Machine-learning estimates for real and hypothetical materials (not calculations)

[ML-r²SCAN] PbS₅ in P2₁/m: hole density of states mass = 1.20 m_e